Learned estimates of DFT results for real and hypothetical materials:

1. Zn0.6875Cd0.3125Se/In0.0625Al0.4375Ga0.5Sb on GaSb(001): ML-HSE06 + spin-orbit coupling (remark: this method failed a lab check) electron barrier from the first layer into the second 0.83 eV
2. ZnSe/Hg0.375Zn0.3125Cd0.3125S on ZnSe(001): ML-HSE06 + spin-orbit coupling (remark: this method failed a lab check) electron barrier from the first layer into the second -1.07 eV